ML estimates (not simulated directly):

| Compound | Space group | System | Functional | Remark | Result |
|---|---|---|---|---|---|
| Sn₂SiSe₄ | Ama2, #40 | - | ML-r2SCAN and r2SCAN+rVV10 | - | static dielectric constant 25.0 |
| La(111) on α-silicon nitride-structured Si₃N₄(10−10) | - | - | ML-r2SCAN+rVV10 with HSE06 band edges | - | electron barrier 3.42 eV |
| Mg₃Zn₄Cd₉S₁₆ | I-42m, #121 | Cd on the Zn site, under the most favorable growth conditions for the defect | ML-r2SCAN+rVV10 with HSE06 band edges | further charges may be stable | formation energy with Fermi level in mid gap -0.03 eV |
| RhGa₂(20-21) slab | P6/mmm, #191 | - | ML-DFT (r2SCAN) | - | work function 4.47 eV |